# Learned estimates of DFT results for known or invented materials

## melt-quenched amorphous Hf₀.₈₉Al₀.₁₁O₁.₀₇₆N₀.₅₇₉
ML-DFT (r2SCAN) results
remark: a learned potential made the glass
low-frequency dielectric constant: 22.1

## melt-quenched amorphous Si₀.₅₉Y₀.₂₆Al₀.₁₅O₀.₇₁₈N₀.₇₁₈
ML-DFT (r2SCAN) results
remark: a learned potential made the glass
low-frequency dielectric constant: 11.1

## amorphous Zn83Zr9S8 oxide
ML-DFT (r2SCAN) results
remark: a learned potential made the glass
low-frequency dielectric constant: 13.4

## amorphous Al50La30Zr20 oxide
ML-DFT (r2SCAN) results
remark: a learned potential made the glass
low-frequency dielectric constant: 16.7